# Estimates from a network trained on simulations

YAuTeO₆ (C2/m, monoclinic); ML-r²SCAN shifted to the HSE06 gap; refractive index at a wavelength of 589 nm: 2.1
Ba3Y2Pb3Se2F20 (I4/mmm); ML-r²SCAN shifted to the HSE06 gap; refractive index at a wavelength of 589 nm: 1.8
Zn2V2O7 (P-1); ML-r²SCAN shifted to the HSE06 gap; refractive index at a wavelength of 589 nm: 2.2
RbLi₂InCl₆ (R3̄, rhombohedral); ML-r²SCAN+rVV10 shifted to the HSE06 gap; refractive index at a wavelength of 589 nm: 1.7
C₄H₁₃Nb₃NiO₆V₂ (P1̄, triclinic); ML-r²SCAN+rVV10 shifted to the HSE06 gap; refractive index at a wavelength of 589 nm: 2.3
MgGa₄O₇ (C2/c, monoclinic); ML-r²SCAN shifted to the HSE06 gap; refractive index at a wavelength of 589 nm: 1.8
K₂Ba₃Zr₂Sn₁₀Se₆S₁₂ (C2/m, monoclinic); ML-r²SCAN+rVV10 shifted to the HSE06 gap; refractive index at a wavelength of 589 nm: 3.7
P₈H₁₀N₄O₂ (P1̄, triclinic); ML-r²SCAN+rVV10 shifted to the HSE06 gap; refractive index at a wavelength of 589 nm: 2.0
Bi₁₀O₁₂(SeO₄)₃ (Cmc2₁, orthorhombic); ML-r²SCAN shifted to the HSE06 gap; refractive index at a wavelength of 589 nm: 2.2
NpAgSe₂Cl₂F (P2₁/c, monoclinic); ML-r²SCAN+rVV10 shifted to the HSE06 gap; refractive index at a wavelength of 589 nm: 2.6
Ca3MgSb2As6O24 (P-1); ML-r²SCAN shifted to the HSE06 gap; refractive index at a wavelength of 589 nm: 1.8
Sr₂LaSbO₆ (Fm3̄m, cubic); ML-r²SCAN shifted to the HSE06 gap; refractive index at a wavelength of 589 nm: 1.9
Nd2Mn2O3Se2 (I4/mmm); ML-r²SCAN shifted to the HSE06 gap; refractive index at a wavelength of 589 nm: 2.5
RbYCdBr₆ (P3̄1c, trigonal); ML-r²SCAN+rVV10 shifted to the HSE06 gap; refractive index at a wavelength of 589 nm: 1.8
PaTiF₇ (P2₁, monoclinic); ML-r²SCAN+U shifted to the HSE06 gap; refractive index at a wavelength of 589 nm: 1.6
CsCuZnF₅ (Imma, orthorhombic); ML-r²SCAN+U shifted to the HSE06 gap; refractive index at a wavelength of 589 nm: 1.5
Zr₃CrN₆ (Cmc2₁, orthorhombic); ML-r²SCAN shifted to the HSE06 gap; refractive index at a wavelength of 589 nm: 3.6
CdBe3(CO3)4 (C222); ML-r²SCAN shifted to the HSE06 gap; refractive index at a wavelength of 589 nm: 1.7
CsPaOCl₄ (C2/m, monoclinic); ML-r²SCAN shifted to the HSE06 gap+SOC; refractive index at a wavelength of 589 nm: 1.8
GdAl₃(BO₃)₄ (C2, monoclinic); ML-r²SCAN shifted to the HSE06 gap; refractive index at a wavelength of 589 nm: 1.7
K₄MgI₆ (C2/c, monoclinic); ML-r²SCAN+rVV10 shifted to the HSE06 gap; refractive index at a wavelength of 589 nm: 1.9
FeCo₃GeTeO₉ (P1̄, triclinic); ML-r²SCAN+U shifted to the HSE06 gap; refractive index at a wavelength of 589 nm: 2.1
Ca₆N₃H₂Br (P3̄m1, trigonal); ML-r²SCAN shifted to the HSE06 gap; refractive index at a wavelength of 589 nm: 2.3
AlFe₂Ni₃Pd₈F₂₉ (P3₂, trigonal); ML-r²SCAN+U shifted to the HSE06 gap; refractive index at a wavelength of 589 nm: 1.9